Machine-learning estimates, not calculations

ML-estimated r2SCAN+rVV10 run on film of ThOTe(001) on RbAgO(110) finished: work of separation W_sep = 0.31 J/m^2
ML-estimated r2SCAN+rVV10 run on film of cubic TaN(100) on K2PtCl6(100) (remark: this method failed a lab check: work of separation) finished: work of separation W_sep = 0.5 J/m^2
ML-estimated r2SCAN+rVV10 run on film of Ag(111) on TiSi(110) finished: work of separation W_sep = 1.99 J/m^2
ML-estimated r2SCAN+rVV10 run on film of PrPt2(100) on Li(100) finished: work of separation W_sep = 2.28 J/m^2